# Neural-network predictions for real and hypothetical materials

GaPb on amorphous SiO2 by ML-r²SCAN (remark: a learned potential made the glass) -> work per unit area to separate the interface without relaxation 0.05 J/m²
Ho5MgPt4 (P4/mmm) by ML-r²SCAN -> ω_p 5.12 eV
K4Ba2Ge3Se11 (I4/mmm, tetragonal), temperature: 300 by ML-r2SCAN+rVV10 -> r2SCAN-BTE orientationally averaged lattice thermal conductivity at 300 K in the isotopically pure limit 0.41 W m⁻¹ K⁻¹
MgRuGe2 (Cmcm, orthorhombic) by ML-r²SCAN -> ω_p 2.90 eV
Y2Ti2O5Te2 (I4/mmm, tetragonal) by ML-r2SCAN+rVV10 -> ω_p 1.56 eV
lead chloride (001) with a hexagonal boron nitride (0001) overlayer by ML-r2SCAN+rVV10 (remark: this method failed a lab check) -> ideal work of separation 0.28 J/m²
Y3Ag3TiSe8 (R-3m, rhombohedral), (10-17) surface by ML-r2SCAN+rVV10 -> E_vac − E_VBM 5.43 eV
Ga7AlAs8 (P6122, hexagonal), As_i defect by ML-HSE06 (remark: further charges may be stable) -> ε(+/0) − E_v 0.55 eV
erbium (10-10)/indium fluoride (10-14) by ML-r2SCAN+rVV10 with HSE06 band edges (remark: this method failed a lab check; 4f levels left out) -> n-type Schottky barrier height 0.03 eV
KCu2NbSe4 (Ama2, orthorhombic), W_Nb defect, at the chemical potential limit most favorable to the defect by ML-r2SCAN+rVV10 with HSE06 band edges (remark: further charges may be stable) -> ΔH_f (E_F = E_VBM + E_g/2) 0.55 eV
Ni61Si39 glass (2.253 g/cc) by ML-r²SCAN (remark: a learned potential made the glass) -> ε(0) 15.7
Ba2TaN3 (Cmce, orthorhombic), Mn_Ba defect by an ML model of the study of a defect (r2SCAN, against HSE06's band edges) (remark: further charges may be stable) -> energy of formation of the defect with the Fermi energy at the gap centre, in the growth limit that favours it 1.61 eV
zirconium silicon sulfide/single-layer WSSe (S side down) by ML-r2SCAN+rVV10 with HSE06 band edges (remark: this method failed a lab check) -> n-type Schottky barrier height 0.88 eV
Cu2BeS3 (I-4m2, tetragonal) by ML-HSE06 -> ΔH_f -0.55 eV/atom
amorphous 32.5P2O5·49SiO2·18.5HfO2 by ML-r2SCAN+rVV10 (remark: a learned potential made the glass) -> modulus of elasticity 62 GPa
CaAl2O(BO3)2 (R-3c, rhombohedral), Si_B defect, at the chemical potential limit most favorable to the defect by ML-r2SCAN with HSE06 band edges (remark: further charges may be stable) -> ΔH_f (E_F = E_VBM + E_g/2) 2.08 eV